Predictions of a model fitted to DFT for known or invented materials (not calculations).

## V2MnGa2 [C2/m]
ML-r²SCAN results
reflectivity (650 nm): 52.6 %

## TiAlLaCaO6 [Pc]
ML-r²SCAN results
F_vib including zero-point energy at 100 K: 66.4 meV per atom